# ML estimates (not first-principles results)

[ML-r2SCAN] strontium orthosilicate (space group Fddd, no. 70), (111) surface plane, from the bulk band edges: ionization potential = 3.65 eV
[ML-r2SCAN+rVV10] ScAl₃Te₆ (space group R-3m, no. 166), (0001) surface plane, from the bulk band edges: ionization potential = 5.30 eV
[ML-HSE06] Ge₇SiO₁₆ (space group Fmmm, no. 69), (210) surface plane, from the bulk band edges: ionization potential = 9.05 eV
[ML-HSE06] BaTi2O4 (space group Pmmn), (001) surface, from the bulk band edges: ionization potential = 2.80 eV
[ML-HSE06] silver hydrogen fluoride (space group Pnnm, no. 58), (101) surface plane, from the bulk band edges: ionization potential = 7.77 eV
[ML-r2SCAN] PuHf₇SiO₁₇ (space group P-1, no. 2), (1-10) surface plane, from the bulk band edges: ionization potential = 3.91 eV
[ML-HSE06] Ga₄TeSe₃ (space group Cm, no. 8), (010) surface plane, from the bulk band edges: ionization potential = 5.38 eV
[ML-r2SCAN] C₁₀H₈O₄ (space group C2/c, no. 15), (20-1) surface plane, from the bulk band edges: ionization potential = 5.72 eV
[ML-HSE06] Sr₂Y₆O₁₃ (space group C2/m, no. 12), (100) surface plane, from the bulk band edges: ionization potential = 5.13 eV
[ML-r2SCAN] Ag₂FeGeSe₄ (space group Pmn2₁, no. 31), (110) surface plane, from the bulk band edges: ionization potential = 5.24 eV
[ML-r2SCAN] Bi4Ti3S12 (space group Pc), (010) surface, from the bulk band edges: ionization potential = 6.03 eV
[ML-r2SCAN] Tm₃ScS₆ (space group F222, no. 22), (010) surface plane, from the bulk band edges (remark: 4f levels left out): ionization potential = 6.10 eV
[ML-HSE06] Ge₃InP₃ (space group Pnma, no. 62), (001) surface plane, from the bulk band edges: ionization potential = 4.95 eV
[ML-HSE06] ZnBeSe₂ (space group I-42d, no. 122), (101) surface plane, from the bulk band edges: ionization potential = 6.50 eV
[ML-r2SCAN+U] NiCr₂S₄ (space group Pnma, no. 62), (100) surface plane, from the bulk band edges: ionization potential = 5.84 eV
[ML-r2SCAN] Ag₃InHfO₅ (space group P31m, no. 157), (21-31) surface plane, from the bulk band edges: ionization potential = 5.36 eV
[ML-HSE06] SrZn₂As₂ (space group P-3m1, no. 164), (10-12) surface plane, from the bulk band edges: ionization potential = 4.00 eV
[ML-HSE06] Mg₁₃Se₇S₆ (space group P6₃, no. 173), (10-11) surface plane, from the bulk band edges: ionization potential = 6.55 eV
[ML-r2SCAN+U] YCoB₂O₆ (space group P-1, no. 2), (01-1) surface plane, from the bulk band edges: ionization potential = 7.02 eV
[ML-HSE06] SrCu₂Si₂O₇ (space group Pnma, no. 62), (101) surface plane, from the bulk band edges: ionization potential = 7.08 eV
[ML-HSE06] C₉H₁₁Pb₂PO₁₃ (space group P-1, no. 2), (010) surface plane, from the bulk band edges: ionization potential = 6.85 eV
[ML-r2SCAN+rVV10] Rb₃La₂BiSe₆ (space group C2/m, no. 12), (20-1) surface plane, from the bulk band edges: ionization potential = 4.50 eV
[ML-r2SCAN+rVV10] RaMg2Sb2 (space group P-3m1), (10-13) surface, from the bulk band edges: ionization potential = 3.91 eV
[ML-HSE06] NaCa₂ScC₈O₁₀ (space group R-3m, no. 166), (0001) surface plane, from the bulk band edges: ionization potential = 6.27 eV
[ML-HSE06] RaThAs2 (space group R-3m), (0001) surface, from the bulk band edges: ionization potential = 1.72 eV
[ML-r2SCAN] LiBrO2Te2 (space group Cmcm), (111) surface, from the bulk band edges: ionization potential = 5.58 eV
[ML-r2SCAN+rVV10] Cs3Ga2Br9 (space group P63/mmc), (11-22) surface, from the bulk band edges: ionization potential = 6.66 eV
[ML-r2SCAN] Ba₃Ge₄P₆ (space group P2₁/m, no. 11), (011) surface plane, from the bulk band edges: ionization potential = 3.54 eV
[ML-HSE06] Na₂ZnSe₂ (space group Ibam, no. 72), (101) surface plane, from the bulk band edges: ionization potential = 5.39 eV
[ML-HSE06] GdBi₃₁O₁₆Se₃₂ (space group P4mm, no. 99), (001) surface plane, from the bulk band edges: ionization potential = 5.58 eV
[ML-HSE06] BaSnAs₂ (space group C2/c, no. 15), (42-1) surface plane, from the bulk band edges: ionization potential = 4.22 eV
[ML-HSE06] BiZnFe11O19 (space group P63mc), (10-10) surface, from the bulk band edges: ionization potential = 6.63 eV